Table 1. Selected properties of fluorine (F). ML-estimated melting point: 67 kelvin

The tabulated ML-estimated melting point T_m of the cobalt indium aluminum sulfide CoInAlS4 is 1400 kelvins.